ML estimates for known or invented materials.

Task: estimate the ML-r2SCAN meta-GGA result for a neutral O vacancy in Cu2MoPtO7 (Pmna) (O-rich).
Answer: energy of formation 2.16 eV

Task: estimate the ML-r2SCAN meta-GGA result for a neutral Ga-site vacancy in V4GaGeN2 (P63/mmc) (Ga-rich regime).
Answer: energy of formation 1.90 eV

Task: estimate the ML-r2SCAN meta-GGA result for a neutral Li vacancy in KLi3WS4 (P21) (Li-rich).
Answer: energy of formation 2.08 eV

Q: What does ML-HSE06 hybrid DFT give for a neutral O-site vacancy in Na2MgSiO4 (I-4) (O-rich regime)?
A: The energy of formation is 6.00 eV.